PdMg3 (Pm-3n, No. 223), (210) facet | ML-DFT (r2SCAN) | work function 3.70 eV
Cu3Pd4Sb (P4/mmm, No. 123), (101) facet | ML-r2SCAN+rVV10 | work function 4.66 eV
Ni20Ti3B6 (Fm-3m, No. 225), (111) facet | ML-DFT (r2SCAN) | work function 4.83 eV
Mo6IrTe6 (C2/m, No. 12), (201) facet | ML-r2SCAN+D4 | work function 4.85 eV